Machine-learning estimates, not calculations

monoclinic HfO2 in P21/c, Ca at a site normally held by Hf and the Ca_Hf substitutional defect side by side by ML-predicted HSE06 -> binding energy in the neutral charge state 0.58 eV
bulk hexagonal BN, Ag_B-H_i pair by ML-predicted HSE06 -> complex binding energy with E_F at the valence band's top 1.3 eV
wurtzite ZnO, Sn_Zn-Fe_i complex by ML-HSE06 -> binding energy (positive if they attract) (Fermi level at the valence band's top) -2.11 eV
wurtzite GaN, Y on Ga's site next to interstitial Fe by ML-predicted HSE06 -> fixed-charge binding energy (q = 0) 0.29 eV
tetragonal SrTiO3, complex of aluminum on the strontium site and a Mg_Sr substitution by estimated HSE06 -> neutral binding energy -0.05 eV
orthorhombic Si2N2O, complex of F in place of one O atom and a Ge atom occupying a Si site by estimated HSE06 -> binding energy (positive if they attract) (Fermi level at the valence band's top) 0.24 eV
4H-SiC, Sc on Si's site next to interstitial Cl by estimated HSE06 -> binding energy (positive if they attract) (Sc_Si(0) + Cl_i(+1) → Sc_Si–Cl_i(+1)) 0.97 eV
bixbyite In2O3 in Ia-3, first-neighbour pair formed by the In vacancy and C occupying one O site by ML-predicted HSE06 -> pair binding energy at total charge +5 5.61 eV
α-Al2O3, In on Al's site next to Sc on Al's site by estimated HSE06 -> binding energy with pair and constituents neutral 0.06 eV
diamond-cubic Ge in Fd-3m, complex of an extra Li atom between lattice sites and Pd occupying one Ge site at nearest-neighbour separation by surrogate HSE06 -> binding energy at E_F = mid-gap 0.5 eV
zinc-blende InP, Sc_In-V_In complex by ML-estimated HSE06 -> energy gain upon Sc_In(0) + v_In(0) → Sc_In–v_In(0) 0.09 eV
monoclinic ZrO2, Li occupying one Zr site immediately neighbouring an interstitial Fe atom by ML-predicted HSE06 -> pair binding energy (Li_Zr(-1) + Fe_i(+3) → Li_Zr–Fe_i(+2)) 2.06 eV
rutile SnO2, Nb_Sn-W_Sn pair by ML-predicted HSE06 -> neutral-state association energy 0.22 eV
rock-salt MgO, O_Mg-Zr_Mg complex by estimated HSE06 -> binding energy (positive if they attract) (between neutral defects) 3.68 eV
α-quartz SiO2, vacancy left by a missing Si atom in the first coordination shell of an extra H atom between lattice sites by ML-HSE06 -> complex binding energy, v_Si(-2) + H_i(+1) → v_Si–H_i(-1) 4.68 eV
beta-Ga2O3, Te at a site normally held by O as a nearest neighbour of Be substituting for Ga by ML-estimated HSE06 -> stabilization energy of the pair in Be_Ga(-1) + Te_O(+2) → Be_Ga–Te_O(+1) 2 eV
zinc-blende GaP in F-43m, Y on Ga's site next to a vacancy of P by ML-predicted HSE06 -> binding energy (positive if they attract) (Y_Ga(0) + v_P(-3) → Y_Ga–v_P(-3)) 1.06 eV
HfZrO4 in Pc, Ga on Hf's site next to interstitial F, an ordered alloy by ML-predicted HSE06 -> energy released by the reaction Ga_Hf(-1) + F_i(-1) → Ga_Hf–F_i(-2) 0.17 eV
zinc-blende GaAs in F-43m, one Te atom in place of a host As atom immediately neighbouring the Hf-on-Ga substitution by ML-predicted HSE06 -> binding energy of the neutral pair -0.08 eV
cubic diamond (C), S_C-Ni_i complex by ML-predicted HSE06 -> charge-conserving binding energy for S_C(0) + Ni_i(-1) → S_C–Ni_i(-1) 2.49 eV
hafnon, HfSiO4, Se on the O sublattice next to one Mg atom in place of a host Si atom by ML-HSE06 -> reaction energy gain for Mg_Si(0) + Se_O(+2) → Mg_Si–Se_O(+2) 4.4 eV
zinc-blende ZnS in F-43m, In on Zn's site next to P on Zn's site by ML-estimated HSE06 -> binding energy (positive if they attract) (between neutral defects) 1.67 eV
silicon, bismuth replacing a silicon atom next to a copper atom at an interstitial site by ML-estimated HSE06 -> association energy for Bi_Si(+1) + Cu_i(0) → Bi_Si–Cu_i(+1) 0.02 eV
cuprite Cu2O, single H interstitial directly beside one S atom in place of a host O atom by ML-HSE06 -> binding energy of the neutral pair -0.06 eV
zinc-blende ZnSe, Ga on Se's site next to Sc on Zn's site by ML-predicted HSE06 -> binding energy of the +1 complex 0.31 eV
rutile TiO2, Fe on the Ti sublattice immediately neighbouring Br occupying one O site by surrogate HSE06 -> pair binding energy (Br_O(+3) + Fe_Ti(+1) → Br_O–Fe_Ti(+4)) 0.1 eV
beta-Si3N4, Si replacing a N atom paired with Y at a Si site by ML-predicted HSE06 -> complex binding energy, Si_N(+1) + Y_Si(-1) → Si_N–Y_Si(0) 0.72 eV
GaSb-I, nearest-neighbor pair of In on the Ga site and C replacing a Ga atom by ML-HSE06 -> binding energy of the neutral pair 0.17 eV
CaF2 in Fm-3m, complex of substitutional Lu on the Ca sublattice and an Y_Ca substitution by ML-predicted HSE06 -> binding energy (Fermi level at mid-gap) -0.31 eV
rhombohedral LaAlO3, complex of lutetium on the lanthanum site and a Sr_La substitution by surrogate HSE06 -> binding energy (positive if they attract) (Lu_La(0) + Sr_La(0) → Lu_La–Sr_La(0)) 0.12 eV